tetragonal CuB2O4 (#82), substitutional chromium impurity at the copper site
functional: ML-hybrid DFT (HSE06)
remark: further charges may be stable
(-/0) level relative to the valence band maximum: 3.8 eV

orthorhombic Cu4Co3Sc2(010) surface (#69)
functional: ML-DFT (LDA)
electron work function: 4.3 eV

monoclinic SnMgCd4Cs2Se8 (#15), temperature: 300
functional: ML-r²SCAN+rVV10
κL (avg., isotopically pure, 300 K, r2SCAN-BTE): 0.4 W/(m K)

monoclinic Ge4CoCuAs2 (#6)
functional: ML-DFT (r2SCAN)
plasma frequency ωp: 3.5 eV

TaS2(0001) on Pd(111), lattice match 3
functional: ML-r²SCAN+rVV10
remark: this method failed a lab check
interfacial work of separation: 1.9 J/m^2

AuGa2 on c-BN(110)
functional: ML-DFT (r2SCAN)
interfacial energy: 3.6 J/m^2

tetragonal NiNdSi (#129)
functional: ML-r²SCAN+rVV10
plasma frequency ωp: 3.8 eV

film of AlGa3N4(010) [wurtzite (11-20)] on Ba2SnO4(001)
functional: ML-r²SCAN+rVV10 with HSE06 band edges
barrier height for holes going from AlGa3N4 to Ba2SnO4: 1.9 eV

Na on α-Ga2O3(0001)
functional: ML-DFT (r2SCAN)
interfacial energy: -2.2 J/m^2

NaC6F5 (Cmcm), F vacancy
functional: ML-DD-RSH-CAM
remark: further charges may be stable
(-/0) level relative to the valence band maximum: 5.1 eV

monoclinic LaN3H13B2 (#14)
functional: ML-r²SCAN+rVV10
hole mass: 4 m_0

rhombohedral ordered CdTe0.5Se0.5 (#160), neutral vacancy on the cadmium sublattice, Cd-rich
functional: ML-r²SCAN+rVV10
E_form: 2.6 eV